{"compound": "Pt-Co compound PtCo7", "space_group": "P-6m2, No. 187", "method": "ML-r²SCAN", "density of states at the Fermi level with spin-orbit coupling [per eV per atom]": 0.8}